orthorhombic CoGaNiRb2S6 [Fddd]
functional: ML-r²SCAN+rVV10
effective mass (holes): 3.3 m_0

triclinic O9PdSb2Sr4 [P1]
functional: ML-r2SCAN
effective mass (holes): 9.6 m_0

orthorhombic PbS4Y2 [Pnma]
functional: ML-r2SCAN
effective mass (holes): 1.57 m_0

trigonal BiCa2NiO6 [P31m]
functional: ML-r²SCAN+U
effective mass (holes): 3.4 m_0

triclinic Rb3ClS2O6·H2O [P-1]
functional: ML-r2SCAN
effective mass (holes): 19.5 m_0

orthorhombic LiO4SiY [Pnma]
functional: ML-r2SCAN
effective mass (holes): 3.3 m_0

tetragonal AlCuF6Fr [I-42d]
functional: ML-r2SCAN
effective mass (holes): 23.2 m_0

triclinic InMo2O8Rb [P-1]
functional: ML-r2SCAN
effective mass (holes): 10.3 m_0

NaYP4O12 [P21]
functional: ML-r2SCAN
effective mass (holes): 12.3 m_0

tetragonal CoF4Pb [I4/mcm]
functional: ML-r²SCAN+U
effective mass (holes): 10.6 m_0

orthorhombic CoO4P [Pnc2]
functional: ML-r2SCAN
effective mass (holes): 5.7 m_0

monoclinic GeS3ScTl [P2_1/m]
functional: ML-r²SCAN+rVV10
effective mass (holes): 0.59 m_0

triclinic Ga3O11Ra2V3 [P-1]
functional: ML-r²SCAN+U
effective mass (holes): 16.8 m_0

zeolite ABW-type LiZnAsO4·H2O
functional: ML-r2SCAN
effective mass (holes): 9.3 m_0

monoclinic C12H8B2I2 [C2/m]
functional: ML-r²SCAN+rVV10
effective mass (holes): 2.39 m_0

tetragonal N2Ni4O21Sr12 [P4/m]
functional: ML-r²SCAN+U
effective mass (holes): 4.8 m_0

monoclinic C9H6CoN8O2 [C2]
functional: ML-r²SCAN+rVV10
effective mass (holes): 16.2 m_0

Sr3P2H4 [P21/m]
functional: ML-r2SCAN
effective mass (holes): 0.78 m_0

triclinic Ba3Cr2Se4Si2Te [P-1]
functional: ML-r2SCAN
effective mass (holes): 2.54 m_0

double perovskite La2MgMnO6
functional: ML-r2SCAN
effective mass (holes): 3.3 m_0

monoclinic Br5PSr4 [C2/m]
functional: ML-r²SCAN+rVV10
effective mass (holes): 1.39 m_0

orthorhombic Ag2F5Sc [Pnma]
functional: ML-r2SCAN
effective mass (holes): 10.2 m_0

orthorhombic MgMo2O5 [Cmcm]
functional: ML-r²SCAN+U
effective mass (holes): 3.22 m_0

O4H4Ti2Br6N2 [P21/c]
functional: ML-r²SCAN+rVV10
effective mass (holes): 2.58 m_0

triclinic CsGeS5Ta [P-1]
functional: ML-r2SCAN
effective mass (holes): 1.93 m_0

rhombohedral F12Fr2Ga3Li [R-3m]
functional: ML-r2SCAN
effective mass (holes): 14.9 m_0

Sr2LaRuO6 [C2/m]
functional: ML-r2SCAN
effective mass (holes): 3.9 m_0

trigonal Ag5Ga10Li2Na3O20 [P-3m1]
functional: ML-r2SCAN
effective mass (holes): 2.64 m_0

triclinic C14H12Cl6Sb2 [P-1]
functional: ML-r²SCAN+rVV10
effective mass (holes): 3.6 m_0

Zr2TiO6 [Pbcn]
functional: ML-r2SCAN
effective mass (holes): 3.3 m_0

trigonal Se3TeZn4 [P3m1]
functional: ML-r²SCAN+rVV10
effective mass (holes): 0.58 m_0

Pa7Tl14Ge3Bi2Te27 [P1]
functional: ML-r²SCAN+rVV10, averaged at 300 K
mean hole effective mass m_h*: 6.2 m_0